Sb3Si2S (P63/mmc) | ML-r2SCAN | modulus of rigidity (G): 14 GPa